Surrogate-model predictions (not simulated directly):

ML-r2SCAN0 gives Ca2TiO4 (Pnma) (remark: without LO-TO splitting) a highest phonon wavenumber at q = 0 (without LO–TO splitting) of 836 cm⁻¹. ML-r²SCAN predicts that CaPdF6 (R-3) (remark: without LO-TO splitting) has a highest phonon wavenumber at q = 0 (without LO–TO splitting) of 609 cm⁻¹. ML-r2SCAN+U gives La2CoTiO6 (Pc) (remark: without LO-TO splitting) a highest phonon wavenumber at q = 0 (without LO–TO splitting) of 701 cm⁻¹. ML-r²SCAN predicts that La6O8(O2) (C2/m) (remark: without LO-TO splitting) has a highest phonon wavenumber at q = 0 (without LO–TO splitting) of 690 cm⁻¹. ML-r²SCAN predicts that Bi2O2(SO4) (Pca21) (remark: without LO-TO splitting) has a highest phonon wavenumber at q = 0 (without LO–TO splitting) of 1176 cm⁻¹. ML-r²SCAN gives La7B2Te2Ir2O24 (P63) (remark: without LO-TO splitting) a highest phonon wavenumber at q = 0 (without LO–TO splitting) of 1065 cm⁻¹. ML-HSE06 predicts that Li3Al23H6N2O36 (R3m) (remark: without LO-TO splitting) has a highest phonon wavenumber at q = 0 (without LO–TO splitting) of 2352 cm⁻¹. ML-r²SCAN gives YSiBO5 (C2/c) (remark: without LO-TO splitting) a highest phonon wavenumber at q = 0 (without LO–TO splitting) of 1131 cm⁻¹. ML-r²SCAN predicts that Rb3NaCr2O8 (P-3m1) (remark: without LO-TO splitting) has a highest phonon wavenumber at q = 0 (without LO–TO splitting) of 977 cm⁻¹. ML-r²SCAN predicts that Zn2SiO4 (P4122) (remark: without LO-TO splitting) has a highest phonon wavenumber at q = 0 (without LO–TO splitting) of 810 cm⁻¹. ML-r²SCAN gives LiYGeS4 (P21) (remark: without LO-TO splitting) a highest phonon wavenumber at q = 0 (without LO–TO splitting) of 438 cm⁻¹. ML-r²SCAN predicts that C8H4Br3N (P21/c) (remark: without LO-TO splitting) has a highest phonon wavenumber at q = 0 (without LO–TO splitting) of 3069 cm⁻¹. ML-r²SCAN gives La2Gd2VPO12 (I-4m2) (remark: without LO-TO splitting) a highest phonon wavenumber at q = 0 (without LO–TO splitting) of 986 cm⁻¹. ML-r²SCAN gives ErZn2TeO5F (Pnma) (remark: without LO-TO splitting) a highest phonon wavenumber at q = 0 (without LO–TO splitting) of 778 cm⁻¹. ML-r²SCAN gives Zr7Al3GeP3Se8O20 (C2/c) (remark: without LO-TO splitting) a highest phonon wavenumber at q = 0 (without LO–TO splitting) of 1095 cm⁻¹. ML-r²SCAN predicts that AlBiW3O12 (Pbam) (remark: without LO-TO splitting) has a highest phonon wavenumber at q = 0 (without LO–TO splitting) of 1028 cm⁻¹. ML-r2SCAN+rVV10 gives AuAlSe2 (P42/m) (remark: without LO-TO splitting) a highest phonon wavenumber at q = 0 (without LO–TO splitting) of 401 cm⁻¹. ML-HSE06 gives Ba2WO5 (C2) (remark: without LO-TO splitting) a highest phonon wavenumber at q = 0 (without LO–TO splitting) of 887 cm⁻¹. ML-r2SCAN+rVV10 predicts that FrRb7InBi7Te16 (P2) (remark: without LO-TO splitting) has a highest phonon wavenumber at q = 0 (without LO–TO splitting) of 156 cm⁻¹. ML-r2SCAN+rVV10 gives BaSrSiS4 (P212121) (remark: without LO-TO splitting) a highest phonon wavenumber at q = 0 (without LO–TO splitting) of 556 cm⁻¹. ML-r²SCAN predicts that MgTe2O7 (P21/c) (remark: without LO-TO splitting) has a highest phonon wavenumber at q = 0 (without LO–TO splitting) of 834 cm⁻¹. ML-r²SCAN predicts that BaNi2B2C (I4/mmm) (remark: without LO-TO splitting) has a highest phonon wavenumber at q = 0 (without LO–TO splitting) of 1333 cm⁻¹. ML-r2SCAN+rVV10 predicts that MgZn3Se4 (I-42m) (remark: without LO-TO splitting) has a highest phonon wavenumber at q = 0 (without LO–TO splitting) of 295 cm⁻¹. ML-r2SCAN+U+rVV10 gives CsSb3Br3Cl4 (P21/m) (remark: without LO-TO splitting) a highest phonon wavenumber at q = 0 (without LO–TO splitting) of 287 cm⁻¹. ML-HSE06 gives LaYO3 (Ibca) (remark: without LO-TO splitting) a highest phonon wavenumber at q = 0 (without LO–TO splitting) of 570 cm⁻¹. ML-r²SCAN predicts that YZn (Cmcm) (remark: without LO-TO splitting) has a highest phonon wavenumber at q = 0 (without LO–TO splitting) of 166 cm⁻¹. ML-r²SCAN predicts that Cs2U2O7 (C2/m) (remark: without LO-TO splitting) has a highest phonon wavenumber at q = 0 (without LO–TO splitting) of 814 cm⁻¹. ML-r²SCAN gives ZnAl2S4 (I-4) (remark: without LO-TO splitting) a highest phonon wavenumber at q = 0 (without LO–TO splitting) of 454 cm⁻¹. ML-r2SCAN+rVV10 gives MgMnI4 (P21/c) (remark: without LO-TO splitting) a highest phonon wavenumber at q = 0 (without LO–TO splitting) of 231 cm⁻¹. ML-r²SCAN gives Pb7Ti16SnO48 (C2/m) (remark: without LO-TO splitting) a highest phonon wavenumber at q = 0 (without LO–TO splitting) of 788 cm⁻¹. ML-r2SCAN+rVV10 predicts that Ra12TaAg3Se3S13 (P21) (remark: without LO-TO splitting) has a highest phonon wavenumber at q = 0 (without LO–TO splitting) of 321 cm⁻¹. ML-r2SCAN+rVV10 predicts that NaLi2Sc3S6 (C2/m) (remark: without LO-TO splitting) has a highest phonon wavenumber at q = 0 (without LO–TO splitting) of 370 cm⁻¹.